Machine-learning estimates, not calculations

When vacancy-assisted N on Te sites (with V_Te) in the +1 charge state in CdTe in F-43m (zinc-blende) is calculated with ML-predicted r2SCAN, the migration barrier is 1.45 eV.